Q: What does ML-GW (G0W0 from r²SCAN) give for Pb₈Cr₇PoO₃₂ (space group P1, no. 1)?
A: The estimated energy band gap is 2.83 eV.

Task: estimate the ML-HSE06 with spin-orbit coupling where it matters, averaged at 300 K result for In₃ClF₂ (space group R3, no. 146) (carriers: holes).
Answer: ⟨m_h*⟩ (HSE06) 0.92 m₀

Task: estimate the ML-r²SCAN+rVV10 result for LiBi₃S₅ (space group P-1, no. 2).
Answer: CBM effective mass 0.37 m₀

Q: What does ML-r²SCAN with HSE06 band edges give for the LaIr₂/GaAs (110) interface (remark: this method failed a lab check)?
A: The Φ_Bn is 0.56 eV.

Task: estimate the ML-DFT (PBEsol) result for Ag₁₇Zn₅ (space group R-3c, no. 167).
Answer: estimated energy band gap 0.00 eV

Task: estimate the ML-r2SCAN meta-GGA result for LiGe3O6 (space group Pnnm).
Answer: B_0 86 GPa

Q: What does ML-r²SCAN+rVV10 give for Hg₂Be₂ZnTe₅ (space group I-4m2, no. 119)?
A: The isotopically pure average lattice thermal conductivity at 300 K (r2SCAN, BTE) is 1.67 W/mK.

Task: estimate the ML-r2SCAN meta-GGA result for W₂VTi (space group I4/mmm, no. 139).
Answer: B_0 222 GPa

Q: What does ML-r²SCAN+rVV10 give for Cr (110)/NaTaO₃ (010) (orthorhombic perovskite type) (remark: this method failed a lab check)?
A: The separation work is 0.90 J m-2.

Q: What does ML-r2SCAN meta-GGA give for glassy Zr₀.₉₁Ga₀.₀₉O₁.₉₅₅ (remark: a learned potential made the glass)?
A: The dielectric constant κ (static) is 23.0.

Task: estimate the ML-r2SCAN meta-GGA result for the (010) surface of K3Li3Cu14P8 (space group Cmcm).
Answer: adsorption energy of H₂O calculated with the r²SCAN functional -0.65 eV

Q: What does ML-r2SCAN meta-GGA give for a dilute Mn solute in Cu (space group P63/mmc)?
A: The solution energy relative to the elemental solute is 0.17 eV.

Task: estimate the ML-r²SCAN+rVV10 with HSE06 band edges result for Pm-3m SmRh(110) on Pnnm FeSe2(010) (remark: this method failed a lab check; 4f levels left out).
Answer: Φ_Bn 1.16 eV

Q: What does ML-r2SCAN meta-GGA give for CaThF₆ (space group Fm-3m, no. 225)?
A: The effective hole mass is 4.6 m₀.

Q: What does ML-r2SCAN meta-GGA give for Cs₈Zn₃BeTi₄O₁₆ (space group P31m, no. 157)?
A: The high-frequency dielectric constant ε_∞ (r2SCAN) is 3.25.

Task: estimate the ML-r2SCAN meta-GGA result for melt-quenched amorphous B₇Fe₈₀P₁₃ (remark: a learned potential made the glass).
Answer: volumetric mass density 7.18 g/cm3

Q: What does ML-r2SCAN meta-GGA give for KPrF₄ (space group Pnma, no. 62) (at 300 K)?
A: The κ_lat without phonon-isotope scattering is 2.68 W/mK.

Task: estimate the ML-r2SCAN meta-GGA result for Ba4OSe3 (space group Pmm2).
Answer: CBM effective mass 0.50 m₀

Task: estimate the ML-r2SCAN meta-GGA result for Mn₁₆V₃Zn₂₁Pt₇Au (space group R3, no. 146).
Answer: plasma frequency 2.37 eV

Task: estimate the ML-r²SCAN+U result for Tl2LiVBr6 (space group C2/m) (remark: without LO-TO splitting).
Answer: maximum zone-center phonon frequency (no LO-TO splitting) 289 cm^-1

Q: What does ML-r2SCAN meta-GGA give for BaGeB₂S₆ (space group P1, no. 1)?
A: The modulus of rigidity (G) is 30.8 GPa.

Q: What does ML-r²SCAN+U+rVV10 give for KRb₃Mn₄I₄Br₈ (space group P2₁/m, no. 11)?
A: The estimated energy band gap is 3.71 eV.

Task: estimate the ML-r2SCAN meta-GGA result for the interface between crystalline NiRh and HfO₂ (remark: a learned potential made the glass).
Answer: unrelaxed W_ad 1.48 J m-2

Task: estimate the ML-r²SCAN+U result for palladium oxide (space group Fm-3m, no. 225).
Answer: B_0 182 GPa